ML-HSE06 hybrid DFT gives Ra2YTaO6 (Cmc21) an estimated E_g (direct) of 4.95 eV.

ML-r2SCAN+rVV10 predicts that Na3Mg4InF12 (R3) has an estimated E_g (direct) of 4.66 eV.

ML-HSE06 hybrid DFT gives CsC2O2N5 (P21/c) an estimated E_g (direct) of 3.44 eV.

ML-r2SCAN+rVV10 gives LaScSe3 (Cmcm) an estimated E_g (direct) of 0.85 eV.

ML-HSE06 hybrid DFT predicts that RbGaF4 (Pnma) has an estimated E_g (direct) of 8.03 eV.

ML-HSE06 hybrid DFT predicts that Mg6USbN5 (Cmcm) has an estimated E_g (direct) of 1.23 eV.

ML-r2SCAN+rVV10 gives GaCaKCl4 (P21/m) an estimated E_g (direct) of 4.40 eV.

ML-r2SCAN+rVV10 gives Se6H7ClO3 (P212121) an estimated E_g (direct) of 2.38 eV.

ML-HSE06+D3 predicts that ZnTe2O3F4 (Pmn21) has an estimated E_g (direct) of 5.20 eV.

ML-GW (G0W0@HSE06) predicts that K4Sn2Hg7Te6SeS6 (P4mm) has an estimated E_g (direct) of 1.77 eV.

ML-HSE06 hybrid DFT predicts that strontium yttrium ruthenate (Sr2YRuO6) (Fm-3m) has an estimated E_g (direct) of 2.27 eV.

ML-HSE06 hybrid DFT predicts that Sc3YO6 (R-3) has an estimated E_g (direct) of 6.15 eV.

ML-r2SCAN+U predicts that MnNbSbO6 (Cmmm) has an estimated E_g (direct) of 1.39 eV.

ML-HSE06 hybrid DFT predicts that AgGaGeO4 (I-4) has an estimated E_g (direct) of 3.34 eV.

ML-r2SCAN+rVV10 predicts that K2ZnMo2O8 (P-4) has an estimated E_g (direct) of 4.45 eV.

ML-r2SCAN meta-GGA gives Sr2Pb3O8 (C2/m) an estimated E_g (direct) of 1.80 eV.